Estimates, from a fitted model

# ML-estimated static dielectric constant
Ba3NbSc3(GeO7)2 16
ZrHoTaO6 (Pbcn, orthorhombic) 23
Cl2O3 (P2_12_12_1, orthorhombic) 4.7
NdK6BrO4 10
Ni3SO6 (R3) 7.1
GdSnO3 (Pnma, orthorhombic) 18
KC3 5.3
CuI2 7.9